Predictions of a model fitted to DFT for known or invented materials (not calculations).

Calculations on Os3Pt/SiO2 with ML-r2SCAN meta-GGA (remark: a learned potential made the glass; this method failed a lab check) yield a metal gate effective work function of 4.76 eV. Calculations on Pt3La/ZrO2 with ML-r2SCAN meta-GGA (remark: a learned potential made the glass; this method failed a lab check) yield a metal gate effective work function of 4.20 eV. With ML-r2SCAN meta-GGA, we obtain for largely disordered Ca3Mo on amorphous Al2O3 with 4.5 O/nm² between them (remark: a learned potential made the glass; this method failed a lab check) a metal gate effective work function of 3.13 eV. With ML-r2SCAN meta-GGA, we obtain for crystalline RuZrC2 on amorphous HfO2 (remark: a learned potential made the glass; this method failed a lab check) a metal gate effective work function of 4.29 eV. Calculations on Ca3Hf on amorphous HfO2 with ML-r2SCAN meta-GGA (remark: a learned potential made the glass; this method failed a lab check) yield a metal gate effective work function of 3.25 eV. With ML-r2SCAN meta-GGA, we obtain for Pd3Mn on amorphous HfO2 (remark: a learned potential made the glass; this method failed a lab check) a metal gate effective work function of 4.68 eV. With ML-r2SCAN meta-GGA, we obtain for largely disordered Sr on amorphous HfSiO4 with 7 O/nm² between them (remark: a learned potential made the glass; this method failed a lab check) a metal gate effective work function of 3.62 eV. With ML-r2SCAN meta-GGA, we obtain for Co3Cd/Al2O3 (remark: a learned potential made the glass; this method failed a lab check) a metal gate effective work function of 3.99 eV. With ML-r2SCAN meta-GGA, we obtain for Zn3V on amorphous Al2O3 (remark: a learned potential made the glass; this method failed a lab check) a metal gate effective work function of 3.88 eV. With ML-r2SCAN meta-GGA, we obtain for PdV on amorphous ZrO2 (remark: a learned potential made the glass; this method failed a lab check) a metal gate effective work function of 4.20 eV. Calculations on Tl3Hf/Al2O3 with ML-r2SCAN meta-GGA (remark: a learned potential made the glass; this method failed a lab check) yield a metal gate effective work function of 3.78 eV. Calculations on Mn3Pt on amorphous ZrO2 with 2 O/nm² between them with ML-r2SCAN meta-GGA (remark: a learned potential made the glass; this method failed a lab check) yield a metal gate effective work function of 4.44 eV. With ML-r2SCAN meta-GGA, we obtain for crystalline Si3Sn/ZrO2, with 4.5 O/nm² at the interface (remark: a learned potential made the glass; this method failed a lab check) a metal gate effective work function of 3.81 eV. With ML-r2SCAN meta-GGA, we obtain for crystalline Ru3Al/Al2O3, with 4.5 O/nm² at the interface (remark: a learned potential made the glass; this method failed a lab check) a metal gate effective work function of 5.05 eV. Calculations on Al3Pd/Al2O3, with 4.5 O/nm² at the interface with ML-r2SCAN meta-GGA (remark: a learned potential made the glass; this method failed a lab check) yield a metal gate effective work function of 3.64 eV. Calculations on crystalline Hf3SiN4/ZrO2 with ML-r2SCAN meta-GGA (remark: a learned potential made the glass; this method failed a lab check) yield a metal gate effective work function of 4.08 eV. With ML-r2SCAN meta-GGA, we obtain for crystalline Zr3NbC4/SiO2 (remark: a learned potential made the glass; this method failed a lab check) a metal gate effective work function of 3.95 eV. With ML-r2SCAN meta-GGA, we obtain for W3Bi/ZrO2 (remark: a learned potential made the glass; this method failed a lab check) a metal gate effective work function of 4.28 eV. Calculations on Mo3Cd on amorphous HfO2 with 4.5 O/nm² between them with ML-r2SCAN meta-GGA (remark: a learned potential made the glass; this method failed a lab check) yield a metal gate effective work function of 4.37 eV. Calculations on ScZn/Al2O3, with 4.5 O/nm² at the interface with ML-r2SCAN meta-GGA (remark: a learned potential made the glass; this method failed a lab check) yield a metal gate effective work function of 3.59 eV. With ML-r2SCAN meta-GGA, we obtain for Mo/ZrO2, with 7 O/nm² at the interface (remark: a learned potential made the glass; this method failed a lab check) a metal gate effective work function of 4.42 eV. With ML-r2SCAN meta-GGA, we obtain for Ti3Ga/HfO2 (remark: a learned potential made the glass; this method failed a lab check) a metal gate effective work function of 3.60 eV. Calculations on largely disordered Zn3Pt on amorphous HfO2 with ML-r2SCAN meta-GGA (remark: a learned potential made the glass; this method failed a lab check) yield a metal gate effective work function of 4.01 eV. With ML-r2SCAN meta-GGA, we obtain for Ru3Sr on amorphous HfO2 with 7 O/nm² between them (remark: a learned potential made the glass; this method failed a lab check) a metal gate effective work function of 3.69 eV. Calculations on Ru3Pd on amorphous ZrO2 with ML-r2SCAN meta-GGA (remark: a learned potential made the glass; this method failed a lab check) yield a metal gate effective work function of 4.53 eV. With ML-r2SCAN meta-GGA, we obtain for Be3Tl/ZrO2, with 2 O/nm² at the interface (remark: a learned potential made the glass; this method failed a lab check) a metal gate effective work function of 3.62 eV. Calculations on W3Al on amorphous HfSiO4 with ML-r2SCAN meta-GGA (remark: a learned potential made the glass; this method failed a lab check) yield a metal gate effective work function of 4.11 eV. Calculations on CrCo/Al2O3 with ML-r2SCAN meta-GGA (remark: a learned potential made the glass; this method failed a lab check) yield a metal gate effective work function of 4.27 eV. With ML-r2SCAN meta-GGA, we obtain for Ga3Co on amorphous ZrO2 (remark: a learned potential made the glass; this method failed a lab check) a metal gate effective work function of 3.91 eV. With ML-r2SCAN meta-GGA, we obtain for crystalline W3ZrN4/ZrO2 (remark: a learned potential made the glass; this method failed a lab check) a metal gate effective work function of 4.24 eV. With ML-r2SCAN meta-GGA, we obtain for crystalline Ni3YN4/ZrO2 (remark: a learned potential made the glass; this method failed a lab check) a metal gate effective work function of 3.95 eV. With ML-r2SCAN meta-GGA, we obtain for largely disordered Zn3W/HfO2, with 4.5 O/nm² at the interface (remark: a learned potential made the glass; this method failed a lab check) a metal gate effective work function of 4.44 eV.